Formula	Symmetry	System	Method	Result
Zn2Nb2Se5	#1	-	ML-r2SCAN+rVV10	elastic tensor component C44 32.8 GPa
Mg2Ru5O4	#55	-	ML-DFT-r2SCAN	elastic tensor component C44 102.5 GPa
CuZn(110) on WO3(001) (monoclinic tungsten trioxide structure)	-	-	ML-r2SCAN+rVV10	interlayer distance at the interface 1.63 Å
C8H10I2MnN4In2	C2/c	-	ML-r2SCAN+rVV10	lattice vibrational free energy at 50 K 181.0 meV per atom
BaSrTiSe4	#11	-	ML-r2SCAN+rVV10	estimated smallest same-k valence-to-conduction gap with SOC 2.06 eV
Th4Sb5S3	P4mm	-	ML-r2SCAN+rVV10	cohesive energy of the solid 5.57 eV atom⁻¹
CaAl2O(BO3)2	#155	-	ML-r2SCAN shifted to the HSE06 gap	optical absorption coefficient for vertical transitions at a wavelength of 589 nm 0.0 per μm
SbCrO3	#15	-	ML-r2SCAN+U	first-moment Debye temperature 685 K
C5H12F5N2P	Cc	-	ML-r2SCAN+rVV10	estimated min. direct gap 4.08 eV
ZnInGaTe3S	#1	-	ML-r2SCAN+rVV10 and r2SCAN	Fröhlich α (holes) 0.60
AlNp6O12	#148	-	ML-DFT-r2SCAN	dip reflectance 10.8 %
GaCrO3	#148	-	ML-DFT-r2SCAN	mean acoustic wave velocity 4.90 km/s
Sr15AgIrO15	#65	-	ML-DFT-r2SCAN	widest gap in the phonon density of states 4 cm⁻¹
La8SiHg4S3	#166	-	ML-r2SCAN+rVV10	ε″ (interband, 1.25 eV) 19.9
CsScZnTe3	Cmcm	at 300 K	ML-r2SCAN+rVV10	four-phonon percentage of the total scattering rate of heat-carrying phonons 11.3
Rb2PbThS4	#10	-	ML-r2SCAN with spin–orbit coupling	valence-band linear Rashba/Dresselhaus spin-splitting coefficient 0.0000 eV Å
Bi2GeO5	Cmc21	-	ML-DFT-r2SCAN	first-moment Debye temperature 610 K
ReTcB4	#59	-	ML-DFT-r2SCAN	reflectivity at 633 nm 41.0 %
La5ZrZn6	Cmmm	-	ML-DFT-r2SCAN	calculated density 6.54 g/cc
Sr3In2P4	#58	-	ML-r2SCAN+rVV10 and r2SCAN	effective mass of the hole polaron 0.47 m_0
TeAgInSn2	#107	-	ML-DFT-r2SCAN	cohesive energy of the solid 2.88 eV atom⁻¹
Sr2CoPt4Ga3	#115	-	ML-DFT-r2SCAN	rms electron group velocity at EF 3.92 ×10⁵ m/s
C4H8MgN2O8S	P-1	-	ML-r2SCAN+rVV10 shifted to the HSE06 gap	RI (long-wavelength limit) 1.64
As7HClKMoO4	P21/c	-	ML-r2SCAN+rVV10	VB1–VB2 splitting 0.002 eV